Learned estimates of DFT results for known or invented materials (not first-principles results):

With ML-r²SCAN, we obtain for Ba3Ta3Cu3Ag5Pd3 [P-6m2] a small-sphere absorption in water over the 700–1350 nm range of 5.9 μm²/μm³. With ML-r²SCAN, we obtain for Mn4NiBi [F-43m] a small-sphere absorption in water over the 700–1350 nm range of 4.4 μm²/μm³. With ML-r²SCAN, we obtain for Ba2Ga4CuAg3Pd4 [P21/m] a small-sphere absorption in water over the 700–1350 nm range of 4.4 μm²/μm³. Calculations on Al2Zn3Ge2Pt [P2/m] with ML-r²SCAN yield a small-sphere absorption in water over the 700–1350 nm range of 3.8 μm²/μm³. With ML-r²SCAN, we obtain for HfSe8 [I4/mmm] a small-sphere absorption in water over the 700–1350 nm range of 3.7 μm²/μm³. With ML-r²SCAN, we obtain for YRhIn [P-62m] a small-sphere absorption in water over the 700–1350 nm range of 6.4 μm²/μm³. Calculations on Ba3Pd3Rh [Cmcm] with ML-r²SCAN yield a small-sphere absorption in water over the 700–1350 nm range of 5.8 μm²/μm³. With ML-r²SCAN, we obtain for Ba2AlZn4Ag3SnAu7 [R-3m] a small-sphere absorption in water over the 700–1350 nm range of 3.8 μm²/μm³.